Predictions of a model fitted to DFT

crystal	space group	case	method	filled surface states above valence top [eV]
Tl2PbMg(BiO2)6(1 1 1) surface	No. 69	-	ML-r2SCAN meta-GGA	0.155
FeSn22SbO48	Cmm2	(101) surface	ML-r2SCAN meta-GGA	0.505
CdSc2O4(1 1 0) surface	No. 227	-	ML-r2SCAN+rVV10	0.452
Mg3Ge2B6O16(0 1 0) surface	No. 2	-	ML-r2SCAN meta-GGA	0.73
Dy2Be2GeO7	P-421m	(101) surface	ML-r2SCAN meta-GGA	0.91
tin(IV) sulfide(1 1 3) surface	No. 136	-	ML-r2SCAN meta-GGA	0.275
Mg2Ta2O7	C2/m	(021) surface	ML-r2SCAN meta-GGA	0.72
ZnSbAsS6	P-31c	(0001) surface	ML-r2SCAN meta-GGA	0.179
InSb3F18(01-12) surface	No. 165	-	ML-r2SCAN meta-GGA	0.410
bismuth silicon oxide(1 1 0) surface	No. 197	-	ML-r2SCAN meta-GGA	0.128
cesium tungstate(0 0 1) surface	No. 12	-	ML-r2SCAN meta-GGA	0.189
CaNiO2	Cmcm	(010) surface	ML-r2SCAN+U	0.196
Th2O2(TeO3)	No. 14	(0 1 0) slab	ML-r2SCAN+U	0.205
RaZnO2(0001) surface	No. 152	-	ML-r2SCAN meta-GGA	0.431
cesium lanthanum sulfate(1 0 -2) surface	No. 14	-	ML-r2SCAN meta-GGA	0.326
SrMgAsF(1 0 1) surface	No. 129	-	ML-r2SCAN+rVV10	0.311